Surrogate-model predictions

Within ML-estimated HSE06, interstitial Cu next to interstitial Mn in α-Al2O3 [R-3c] (remark: shallow levels aren't counted) is found to have a transition level above valence band (+1/0) of 6.42 eV.
Interstitial strontium diffusion in tetragonal ZrO₂ [P4₂/nmc] (doubly positive) was studied in ML-predicted HSE06, where its migration barrier equals 1.97 eV.
Va(C)-mediated Re(C) diffusion in 4H-SiC [P6₃mc] (net charge 0) was studied in ML-estimated r2SCAN, where its migration barrier equals 4.05 eV.
Va(O)-mediated Br(O) diffusion in polar orthorhombic HfO₂ [Pca2₁] (singly positive) was studied in ML-estimated HSE06, where its migration barrier equals 2.94 eV.
Within ML-estimated HSE06, substitutional phosphorus on the gallium site complexed with substitutional lanthanum on the gallium site (P(Ga)–La(Ga)) in GaN is found to have a binding energy (positive if they attract) (La_Ga(0) + P_Ga(+2) → La_Ga–P_Ga(+2)) of 0.43 eV.
Substitutional germanium on the silicon site complexed with substitutional calcium on the silicon site (Ge(Si)–Ca(Si)) in beta-Si₃N₄ was studied in surrogate HSE06, where its binding energy (positive if they attract) (Fermi level at the valence band's top) equals 0.21 eV.